# Predictions of a model fitted to DFT for materials that may not exist (not first-principles results)

When SnSi2O6 (space group P-31m) is calculated with ML-r2SCAN, the bulk modulus K is 266 GPa.